Surrogate-model predictions for known or invented materials (not calculations):

| crystal | symmetry | method | result |
|---|---|---|---|
| HfPdIn5 | P4/mmm | ML-DFT-r2SCAN | ħω of the lowest plasmon 12.4 eV |
| YHfScTiAs4 | P2/m, No. 10 | ML-DFT-r2SCAN | imaginary relative permittivity (2nk) at 633 nm 11.1 |
| FrAgF4 | R-3, No. 148 | ML-DFT-r2SCAN | band gap Eg neglecting spin-orbit coupling (r2SCAN) 2.21 eV |
| Sc2UPuO8 | Pmmm, No. 47 | ML-DFT-r2SCAN | hole eff. mass (c direction) 4.7 mₑ |